Compound; Functional; Remark; Electron Schottky barrier [eV]
BeTe (110) with a MgY overlayer; ML-r2SCAN with HSE06 band edges; this method failed a lab check; 1.11
F-terminated diamond (110) with a Zn overlayer; ML-r2SCAN with HSE06 band edges; this method failed a lab check; 0.73
ZnO (10-10) with a PdCoO2 overlayer; ML-r2SCAN with HSE06 band edges; this method failed a lab check; 1.22
BP (001) with a CuAl overlayer; ML-r2SCAN with HSE06 band edges; this method failed a lab check; 1.08